Estimates, from a fitted model

Table. ML-estimated band-gap energy [eV].
Gd1.36Sc2.64S6 = 1.9
lead monobromide (PbBr) = 1.3
LaOCl0.55I0.45 (P4/nmm) = 5.1
OsSbS0.2Se0.8 = 0.72
NbTlBi2O6 = 2.8
Ba0.95Sr0.05Cu2P2H2O9 = 3.1
Sr0.92Ba0.08Cd2P2 = 1.4
Ca3Cu3Sc4S12 = 2.0
Bi0.2Sb1.8Se3 = 1.0
Cs4CdI6 = 4.2
Cs0.05K0.95YSe2 = 3.2
Cu3Zn(SH)6Cl2 = 2.6
KZn2BCl1.7F0.3O3 (R32, No. 155) = 6.4
Cs2KBiBr1.81I4.19 (Fm-3m, No. 225) = 2.1
Mg2Al3.2Ga0.8Si5O18 = 8.0
TlOBr = 2.1